Machine-learning estimates, not calculations

ML-predicted HSE06 run on tetragonal O3SrTi, (V_Ti–Sb_Ti) defect complex (remark: shallow levels aren't counted) finished: transition level above valence band (+1/-3) = 1.22 eV
ML-predicted HSE06 run on 4H-CSi [P6_3mc], (N_i–Cl_C) defect complex (remark: shallow levels aren't counted) finished: transition level above valence band (+2/+1) = 1.99 eV
surrogate HSE06 run on HfO4Zr [Pc], (H_i–C_Zr) defect complex, ordered alloy (remark: shallow levels aren't counted) finished: transition level above valence band (+1/-1) = 3.46 eV
ML-estimated HSE06 run on hafnon (HfO4Si), (In_Si–Al_Hf) defect complex (remark: shallow levels aren't counted) finished: transition level above valence band (-1/-2) = 1.58 eV
ML-predicted HSE06 run on CaF2 [Fm-3m], (Zr_Ca–Si_F) defect complex (remark: shallow levels aren't counted) finished: transition level above valence band (+5/+2) = 3.54 eV
ML-estimated HSE06 run on bixbyite In2O3 [Ia-3], vacancy of In next to a vacancy of In (remark: shallow levels aren't counted) finished: transition level above valence band (+2/+1) = 0.59 eV
surrogate HSE06 run on cubic O3Y2, (Zn_Y–Sn_Y) defect complex (remark: shallow levels aren't counted) finished: transition level above valence band (+2/+1) = 0.68 eV
ML-estimated HSE06 run on wurtzite AlN [P63mc], La on Al's site next to Si on N's site (remark: shallow levels aren't counted) finished: transition level above valence band (+2/+1) = 1.65 eV
ML-predicted HSE06 run on rutile SnO2 [P42/mnm], Te on O's site next to interstitial H (remark: shallow levels aren't counted) finished: transition level above valence band (+5/+3) = 0.36 eV
estimated HSE06 run on MgO [Fm-3m], interstitial H next to interstitial H (remark: shallow levels aren't counted) finished: transition level above valence band (+2/0) = 3.77 eV
estimated HSE06 run on AsGa, (Be_i–As_Ga) defect complex (remark: shallow levels aren't counted) finished: transition level above valence band (+2/0) = 0.88 eV
surrogate HSE06 run on monoclinic O2Zr [P2_1/c], (Mo_Zr–In_Zr) defect complex (remark: shallow levels aren't counted) finished: transition level above valence band (0/-1) = 3.48 eV